Q: What does an ML model of a dielectric-dependent hybrid + spin-orbit coupling give for a Sr0.5Pb0.5Ti0.75Ge0.25O3/Y0.5La0.5ScO3 heterostructure grown on KTaO3(001) (remark: this method failed a lab check)?
A: The hole barrier from the first layer into the second is 0.88 eV.

Q: What does an ML model of a dielectric-dependent hybrid + spin-orbit coupling give for a Pb0.5Ba0.5SnO3/NaSbO3 heterostructure grown on K0.5Ag0.5TaO3(001) (remark: this method failed a lab check)?
A: The hole barrier from the first layer into the second is 0.82 eV.